Compound & Theory & Remark & Estimated Tauc optical gap [eV] \\
\hline
amorphous Na-Se-Sb-As (26 at.% Se, 12 at.% Sb and 9 at.% As, balance Na) & ML-r2SCAN with HSE06's shift & a learned potential made the glass; this method failed a lab check & 1.64 \\